Rough figures, taken from calculations and perturbed at random

## α-quartz GeO2 (P3121), complex of substitutional P on the Ge sublattice and an O vacancy
approximate HSE06 results
remark: P_Ge–v_O(0) is lower with its parts further apart
location of ε(0/-1) above the valence band edge: 4.81 eV

## diamond cubic Si (Fd-3m), P on Si's site next to a vacancy of Si
approximate HSE06 results
transition level above valence band (0/-1): 0.9 eV

## molybdenite (MoS2) (P63/mmc), V_S defect directly beside Ti on the Mo sublattice
approximate HSE06 results
0/-1 level, VBM-referenced: 0.26 eV

## c-In2O3, Si-on-In substitution adjacent to a single Zn atom replacing In
approximate HSE06 results
remark: the host may rearrange around Si_In–Zn_In(+2)
ε(+2/+1) above the valence band maximum: 0.35 eV